Surrogate-model predictions

θ-Al2O3 in C2/m, B on Al's site next to interstitial vanadium (V, which isn't a vacancy)
functional: ML-predicted DFT-HSE06
binding energy (positive if they attract) (B_Al(0) + vanadium_i(+1) → B_Al–vanadium_i(+1)): 0.89 eV

diamond cubic Si, Li(i)-Co(i) associate
functional: ML-predicted DFT-HSE06
binding energy (positive if they attract) (Fermi level at the valence band's top): -0.28 eV